Surrogate-model predictions

At the ML-estimated r2SCAN+rVV10 level, P4/mmm MnIr(112) on P63/mmc Ti2GaN(0001) shows a work of separation of 4.79 J/m².